Within ML-DFT-HSE06, C13H10O4 (P-1) is found to have a predicted VBM–CBM gap of 3.2 eV. Within ML-r²SCAN+rVV10, a neutral Nb vacancy in Nb3O5F4 (C2/m) (Nb-rich) is found to have a ΔE_f of 6.0 eV. Within ML-r²SCAN+rVV10 with HSE06 band edges, Fm-3m ZrO2(111) on Fm-3m Xe(100) is found to have a valence band offset of ZrO2 with respect to Xe of 0.2 eV. Within ML-DFT-r2SCAN, YCrAl2O6 (Pmn21, No. 31) is found to have a r2SCAN electronic dielectric constant of 4.2. Within ML-r²SCAN+rVV10, SnSe2 monolayer contacted by Ti2CCl2 is found to have a W_ad (unrelaxed) of 0.2 J m-2. Within ML-DFT-r2SCAN, YAuCu2 (P4/mmm) is found to have a formation energy per atom of -0.3 eV/atom. Within ML-DFT-r2SCAN, Ti16Ge5N12 (11-20) (P-6m2, No. 187) is found to have a surface energy per unit area of 1.9 J m-2. Within ML-HSE06 with spin–orbit coupling, the GaSb0.375As0.625/Al0.5625Ga0.4375As0.5Sb0.5 heterojunction, coherently strained to (110)-oriented MgS0.5Se0.5 (remark: this method failed a lab check) is found to have a conduction band offset of Al0.5625Ga0.4375As0.5Sb0.5 with respect to GaAs0.625Sb0.375 of 0.4 eV. Within ML-r²SCAN with HSE06 band edges, antisite Cs on the Mg sublattice in Cs4MgIn2As4 (Pccm, No. 49) (in the growth limit that most favours this defect) (remark: further charges may be stable) is found to have a midgap formation energy of 1.6 eV. Within ML-DFT-r2SCAN, amorphous ZrO2 with a crystalline Ta3TiN4 metal gate, interfacial oxygen 2 nm⁻² (remark: a learned potential made the glass) is found to have a W_sep (unrelaxed) of 3.8 J m-2. Within ML-DFT-r2SCAN, a neutral Mg monovacancy in Sc5MgRe4 (P4/mmm, No. 123) (Mg-rich) is found to have a ΔE_f of 1.3 eV. Within ML-DFT-r2SCAN, the (100) surface of K2CdSiS4 (C2) is found to have an ionisation energy of 5.7 eV. amorphous Al2O3 with a CdN metal gate was studied in ML-DFT-r2SCAN (remark: a learned potential made the glass), where its W_sep (unrelaxed) equals 1.1 J m-2. A N-for-Se substitution in Zn4PoSe3 (R3m, No. 160) (in the growth limit that most favours this defect) was studied in ML-r²SCAN+rVV10 with HSE06 band edges (remark: further charges may be stable), where its midgap formation energy equals 1.5 eV. Within ML-DFT-HSE06, MgP2 (110) (Pna21, No. 33) (from the bulk band edges) is found to have an ionisation energy of 5.2 eV. Within ML-r²SCAN+rVV10, amorphous Ta66Pb34 oxide (remark: a learned potential made the glass) is found to have a gravimetric density of 7.9 g cm⁻³. Within ML-DFT-r2SCAN, Hf6Zn6N (Fd-3m, No. 227) is found to have a G of 80 GPa. amorphous Nb14.9Al13W3.8O68.3 was studied in ML-r²SCAN+rVV10 (remark: a learned potential made the glass), where its energy of formation equals -2.9 eV/atom. Sr2Hf3 (100) (Cmcm, No. 63) was studied in ML-DFT-r2SCAN, where its work function Φ equals 2.5 eV. La3Mo14O30 (P1, No. 1) (calculated at 300 K) was studied in ML-r²SCAN+U, where its lattice thermal conductivity κ_pure of isotopically pure material equals 4 W/(m K). A neutral O monovacancy in MnTaO4 (I41md, No. 109) (O-rich) was studied in ML-DFT-r2SCAN, where its ΔE_f equals 3.9 eV. LiY7Si4W (I4/mcm, No. 140) was studied in ML-DFT-r2SCAN, where its formation energy per atom equals -0.5 eV/atom. Mg2Tl2In3Ag5F20 (R-3m) was studied in ML-DFT-r2SCAN, where its B_0 equals 64 GPa. Within ML-DFT-HSE06, N on O's site in CaMgP2O7 (P-1) (remark: further charges may be stable) is found to have a donor level (+1/0) above E_v of 0.7 eV.